A fitted model's guesses for known or invented materials

Task: estimate the ML-HSE06 result for Mn1 Na1 O4 P1 in #62.
Answer: ε∞ 2.68

Q: What does ML-HSE06 give for Ge3 Mn2 O8 in #189?
A: The ε∞ is 3.58.

Q: What does ML-r2SCAN give for RbNd2CuS4 in Cmcm?
A: The electronic part of the relative permittivity at the r²SCAN level is 5.92.

Q: What does ML-r2SCAN give for O5 S1 V1 in #14?
A: The ε∞ is 3.68.

Q: What does ML-HSE06 give for Zr3AlGaTeC3O18 in P-1?
A: The ε∞ is 3.49.

Q: What does ML-HSE06 give for TaAuO4 in Pna21?
A: The ε∞ is 5.46.

Task: estimate the ML-r2SCAN result for Ba1 Ge1 O7 S2 in #40.
Answer: electronic part of the relative permittivity at the r²SCAN level 3.00

Task: estimate the ML-r2SCAN+U and HSE06 result for BaTi2(P2O7)F2 in P-1.
Answer: ε∞ 2.97